## orthorhombic CaAl2Ga26Ru5 [Cmcm]
ML-r2SCAN results
magnetic moment: 0.000 Bohr magnetons per atom

## orthorhombic CaTm4Ti4S15 [Cmcm]
ML-HSE06 results
remark: 4f moments left out
magnetic moment: 0.000 Bohr magnetons per atom

## HfWCN [Cmmm]
ML-PBEsol results
magnetic moment: 0.000 Bohr magnetons per atom

## monoclinic Na3La2YSe6 [C2/m]
ML-r²SCAN+rVV10 results
magnetic moment: 0.000 Bohr magnetons per atom

## HoAuIn [P-62m]
ML-r2SCAN results
remark: 4f moments left out
magnetic moment: 0.000 Bohr magnetons per atom

## cubic CdRh2S4 [Fd-3m]
ML-r2SCAN results
magnetic moment: 0.000 Bohr magnetons per atom

## tetragonal BaAl2S4 [P4/nbm]
ML-r²SCAN+rVV10 results
magnetic moment: 0.000 Bohr magnetons per atom

## Cu3NpRh4O9 [Cmc21]
ML-r²SCAN+U results
magnetic moment: 0.006 Bohr magnetons per atom

## tetragonal Ac2MnO4 [P4_2/ncm]
ML-r²SCAN+U results
magnetic moment: 0.000 Bohr magnetons per atom

## triclinic Cs5Si5In8O21 [P1]
ML-r²SCANh results
magnetic moment: 0.000 Bohr magnetons per atom

## orthorhombic Na3Zr9Ta10Se16S18 [Cmm2]
ML-rev-vdW-DF2 results
magnetic moment: 0.000 Bohr magnetons per atom

## orthorhombic SnCr(SO4)2 [P2_12_12_1]
ML-r²SCAN+U results
magnetic moment: 0.219 Bohr magnetons per atom

## orthorhombic Hf9Sc6TeO29 [Iba2]
ML-r²SCAN+rVV10 results
magnetic moment: 0.000 Bohr magnetons per atom

## La3CuPd [Cmcm]
ML-r2SCAN results
magnetic moment: 0.005 Bohr magnetons per atom

## trigonal MgZn2Ga2Co8Ni3 [P-31m]
ML-r2SCAN results
magnetic moment: 0.873 Bohr magnetons per atom

## monoclinic Pt2V8O15 [C2/c]
ML-r2SCAN results
magnetic moment: 0.468 Bohr magnetons per atom